ML MoS$_2$ on a NbC(100) electrode by ML-r²SCAN+rVV10 with HSE06 band edges (remark: this method failed a lab check) -> barrier height Φ$_{Bn}$ 0.19 eV
ML phosphorene on an Ir(111) electrode by ML-r²SCAN+rVV10 with HSE06 band edges (remark: this method failed a lab check) -> barrier height Φ$_{Bn}$ 0.39 eV
ML BiOCl on a ZrN(100) electrode by ML-r²SCAN+rVV10 with HSE06 band edges (remark: this method failed a lab check) -> barrier height Φ$_{Bn}$ -0.75 eV
ML HfS$_2$ on a Sn(100) electrode by ML-r²SCAN+rVV10 with HSE06 band edges (remark: this method failed a lab check) -> barrier height Φ$_{Bn}$ 0.28 eV
monolayer α-In2Se3 (octahedral In down) on IrO2(110) by ML-r²SCAN+rVV10 with HSE06 band edges (remark: this method failed a lab check) -> barrier height Φ$_{Bn}$ 0.13 eV
ML GeS on a CoSi$_2$(111) electrode by ML-r²SCAN+rVV10 with HSE06 band edges (remark: this method failed a lab check) -> barrier height Φ$_{Bn}$ 1.29 eV
ML Bi$_2$Te$_3$ on a ZrC(100) electrode by ML-r²SCAN+rVV10 with HSE06 band edges (remark: this method failed a lab check) -> barrier height Φ$_{Bn}$ -0.75 eV
monolayer MoSe2 on ZrSiS by ML-r²SCAN+rVV10 with HSE06 band edges (remark: this method failed a lab check) -> barrier height Φ$_{Bn}$ 1.06 eV
ML ZrSe$_3$ on a Pd(110) electrode by ML-r²SCAN+rVV10 with HSE06 band edges (remark: this method failed a lab check) -> barrier height Φ$_{Bn}$ 0.39 eV
monolayer HfS2 on MoSi2(110) by ML-r²SCAN+rVV10 with HSE06 band edges (remark: this method failed a lab check) -> barrier height Φ$_{Bn}$ 0.27 eV
ML Bi$_2$Se$_3$ on a CoSi$_2$(111) electrode by ML-r²SCAN+rVV10 with HSE06 band edges (remark: this method failed a lab check) -> barrier height Φ$_{Bn}$ -0.55 eV
ML WSSe (Se side down) on an IrTe$_2$ electrode by ML-r²SCAN+rVV10 with HSE06 band edges (remark: this method failed a lab check) -> barrier height Φ$_{Bn}$ 1.45 eV
monolayer PdSe2 on NiSi2(111) by ML-r²SCAN+rVV10 with HSE06 band edges (remark: this method failed a lab check) -> barrier height Φ$_{Bn}$ 0.98 eV
ML h-BN on an In(001) electrode by ML-r²SCAN+rVV10 with HSE06 band edges (remark: this method failed a lab check) -> barrier height Φ$_{Bn}$ 2.61 eV
ML Sb$_2$Te$_3$ on a Pd(110) electrode by ML-r²SCAN+rVV10 with HSE06 band edges (remark: this method failed a lab check) -> barrier height Φ$_{Bn}$ 0.07 eV
ML SnS on a Ru(0001) electrode by ML-r²SCAN+rVV10 with HSE06 band edges (remark: this method failed a lab check) -> barrier height Φ$_{Bn}$ 0.82 eV
ML MoTe$_2$ on an Al(110) electrode by ML-r²SCAN+rVV10 with HSE06 band edges (remark: this method failed a lab check) -> barrier height Φ$_{Bn}$ 0.45 eV
ML MoTe$_2$ on a Rh(111) electrode by ML-r²SCAN+rVV10 with HSE06 band edges (remark: this method failed a lab check) -> barrier height Φ$_{Bn}$ 0.81 eV
monolayer MoS2 on HfSiS by ML-r²SCAN+rVV10 with HSE06 band edges (remark: this method failed a lab check) -> barrier height Φ$_{Bn}$ 0.66 eV
ML h-BN on a NbS$_2$ electrode by ML-r²SCAN+rVV10 with HSE06 band edges (remark: this method failed a lab check) -> barrier height Φ$_{Bn}$ 3.93 eV
ML ZrS$_3$ on a Mg(10$\bar{1}$0) electrode by ML-r²SCAN+rVV10 with HSE06 band edges (remark: this method failed a lab check) -> barrier height Φ$_{Bn}$ 0.05 eV
ML MoSi$_2$N$_4$ on a Ca$_2$N electrode by ML-r²SCAN+rVV10 with HSE06 band edges (remark: this method failed a lab check) -> barrier height Φ$_{Bn}$ -0.19 eV
ML InSe on a NiSi$_2$(110) electrode by ML-r²SCAN+rVV10 with HSE06 band edges (remark: this method failed a lab check) -> barrier height Φ$_{Bn}$ 0.52 eV
monolayer GeS on Al(110) by ML-r²SCAN+rVV10 with HSE06 band edges (remark: this method failed a lab check) -> barrier height Φ$_{Bn}$ 0.88 eV